Machine-learning estimates, not calculations

1. tetragonal MnGa(001)/trigonal La₂O₂Se(0001) interface: ML-estimated r2SCAN+rVV10 (remark: this method failed a lab check: work of separation) work of separation (WoS) 1.4 J/m2
2. β′-TaRu(101)/hexagonal Ru(10-10) interface: ML-estimated r2SCAN+rVV10 work of separation (WoS) 5.7 J/m2
3. P6/mmm SrPd5(0001) on Fd-3m YPt2(111): ML-estimated r2SCAN+rVV10 work of separation (WoS) 4.7 J/m2
4. Fd-3m LaPt2(111) on Fm-3m Al(111): ML-estimated r2SCAN+rVV10 work of separation (WoS) 2.9 J/m2
5. Aem2 Ta3S2(010) on P42/mnm TaO2(100): ML-estimated r2SCAN+rVV10 work of separation (WoS) 0.5 J/m2
6. CsCl-type NdCd(110)/hexagonal TlInS₂(10-12) interface: ML-estimated r2SCAN+rVV10 (remark: this method failed a lab check: work of separation) work of separation (WoS) 1.8 J/m2
7. cubic LuMg(111)/cubic ZrB₁₂(111) interface: ML-estimated r2SCAN+rVV10 work of separation (WoS) 5 J/m2
8. Pm-3m TmTl(111) on Fm-3m PtIn2(110): ML-estimated r2SCAN+rVV10 work of separation (WoS) 2.2 J/m2
9. Cmcm Nb2B3(111) on Im-3m Ta(100): ML-estimated r2SCAN+rVV10 work of separation (WoS) 4.3 J/m2
10. Immm LiC(011) on I4/mmm Bi2O2Se(101): ML-estimated r2SCAN+rVV10 work of separation (WoS) 0.6 J/m2
11. Im-3m Ta(100) on Fm-3m BaS(100): ML-estimated r2SCAN+rVV10 (remark: this method failed a lab check: work of separation) work of separation (WoS) 1.1 J/m2
12. Pm-3m HoRh(110) on Fd-3m ZnAl2S4(110): ML-estimated r2SCAN+rVV10 (remark: this method failed a lab check: work of separation) work of separation (WoS) 1.9 J/m2
13. Pt₃Sn(111)/B-type pentoxide-structured Ta₂O₅(100) stack: ML-estimated r2SCAN+rVV10 (remark: this method failed a lab check: a work of adhesion's change between two substrates) interfacial cleavage energy 0.9 J/m2
14. Hf(0001)/molybdite-structured MoO₃(100) stack: ML-estimated r2SCAN+rVV10 (remark: this method failed a lab check: a work of adhesion's change between two substrates) interfacial cleavage energy 5 J/m2
15. Cmcm YGe3(021) on I4/m Zr5Te4(110): ML-estimated r2SCAN+rVV10 work of separation (WoS) 1.1 J/m2
16. Fm-3m TiN(100) on I4/mcm Ba3TiS5(001): ML-estimated r2SCAN+rVV10 (remark: this method failed a lab check: work of separation) work of separation (WoS) 0.7 J/m2
17. CuPd(110)/fluorite-structured CdF₂(111) stack: ML-estimated r2SCAN+rVV10 (remark: this method failed a lab check: a work of adhesion's change between two substrates) interfacial cleavage energy 0.8 J/m2
18. cubic LaMg(100)/orthorhombic BaNb₂O₆(001) interface: ML-estimated r2SCAN+rVV10 (remark: this method failed a lab check: work of separation) work of separation (WoS) 2.6 J/m2
19. α-Pt₂Si(101)/anti-Ruddlesden–Popper Ca₄Bi₂O(001) interface: ML-estimated r2SCAN+rVV10 (remark: this method failed a lab check: work of separation) work of separation (WoS) 1.5 J/m2
20. fluorite-type NiSi₂(111)/tetragonal Hf₅Te₄(110) interface: ML-estimated r2SCAN+rVV10 work of separation (WoS) 1.4 J/m2
21. monoclinic As₂S₃(010)/tetragonal AlInAs₂(112) [zincblende (110)] interface: ML-estimated r2SCAN+rVV10 work of separation (WoS) 0.4 J/m2
22. tetragonal Hf₃Ge₂(110)/CsCl-type HoHg(110) interface: ML-estimated r2SCAN+rVV10 work of separation (WoS) 2.9 J/m2
23. Fm-3m Th(111) on I4/mmm Mn2Au(110): ML-estimated r2SCAN+rVV10 work of separation (WoS) 2.6 J/m2
24. P6222 NbSi2(0001) on C2/m NbAs2(001): ML-estimated r2SCAN+rVV10 work of separation (WoS) 3.2 J/m2
25. Fm-3m NbC(100) on P4/mcc TaTe4(110): ML-estimated r2SCAN+rVV10 work of separation (WoS) 0.5 J/m2
26. cubic CdSe(110)/orthorhombic LaGaO₃(001) interface: ML-estimated r2SCAN+rVV10 work of separation (WoS) 0.7 J/m2
27. C2/c LiTa3O8(110) on Pnma ScAlO3(100): ML-estimated r2SCAN+rVV10 work of separation (WoS) 1.7 J/m2
28. I4/mmm In(001) on Pnma TiSi(210): ML-estimated r2SCAN+rVV10 work of separation (WoS) 1.5 J/m2
29. C15 YPt₂(110)/orthorhombic Rb₂PtS₂(001) interface: ML-estimated r2SCAN+rVV10 (remark: this method failed a lab check: work of separation) work of separation (WoS) 1 J/m2
30. A15 Nb₃Te(100)/trigonal Ta₂C(0001) interface: ML-estimated r2SCAN+rVV10 work of separation (WoS) 4 J/m2
31. cubic ZrC(100)/orthorhombic ZnGeN₂(010) interface: ML-estimated r2SCAN+rVV10 (remark: this method failed a lab check: work of separation) work of separation (WoS) 1.8 J/m2
32. hexagonal YGa₂(0001)/SiO₂(001) (P4₁2₁2) interface: ML-estimated r2SCAN+rVV10 (remark: this method failed a lab check: work of separation) work of separation (WoS) 2.9 J/m2